Surrogate-model predictions

alpha-quartz SiO2 (P3221), Ca on Si's site next to interstitial Cu by ML-HSE06 (remark: shallow levels aren't counted) → acceptor level (0/−) above E_v 2.84 eV
diamond cubic elemental silicon (Fd-3m, cubic), complex of a substitutional platinum impurity and interstitial beryllium by estimated HSE06 → binding energy ((Pt_Si–Be_i)^+ formed from Pt_Si^0 + Be_i^+, positive = bound) 1.18 eV